formula  space group  functional  direction-averaged linear expansion coefficient αL(300 K) computed with the r2SCAN functional [ppm/K]
Ti2Sn  P-62m, no. 189  ML-r2SCAN+rVV10, quasi-harmonic to first order  9.1